Machine-learning estimates, not calculations

Formula & Functional & Remark & Ideal work of separation (W$_{sep}$) [J m-2] \\
\hline
ScPt(110) on a SnO$_2$(100) substrate & ML-r²SCAN+rVV10 & this method failed a lab check: work of separation & 3.36 \\
P4/mmm CuAu(110) on P4/mbm Ta3B2(111) & ML-r²SCAN+rVV10 & - & 3.8 \\
BaMgF$_4$(010) on a ScAlO$_3$(100) substrate & ML-r²SCAN+rVV10 & - & 0.87 \\
SrTl(110) on a TbPO$_4$(110) substrate & ML-r²SCAN+rVV10 & this method failed a lab check: work of separation & 0.92 \\
Im-3m Ta(110) on Pm-3m TiTc(111) & ML-r²SCAN+rVV10 & - & 4.84 \\
TaN(10-10) (P-6m2) on a Cu$_2$ZnSnSe$_4$(100) substrate & ML-r²SCAN+rVV10 & this method failed a lab check: work of separation & 1.03 \\
I4/mmm Mn2Au(001) on Fd-3m YPt2(100) & ML-r²SCAN+rVV10 & - & 3.42 \\
TaN(10-11) (P-62m) on a t-HfO$_2$(100) substrate & ML-r²SCAN+rVV10 & this method failed a lab check: work of separation & 2.16 \\